# Properties predicted by machine learning for known or invented materials

At the ML-r2SCAN+D3 level, GeSiAsSe glass (atomic ratio Ge:Si:As:Se = 18:14:19:49) (remark: a learned potential made the glass) shows an E_form of -0.2 eV atom⁻¹.